Estimated by a model fitted to DFT

With ML-predicted hybrid DFT (HSE06), we obtain for Al on the Hf site complexed with S on the O site (Al_Hf–S_O) in o-HfO₂ (Pca2₁) an E_bind (isolated defects minus complex) for neutral pair from neutral constituents of 1.99 eV.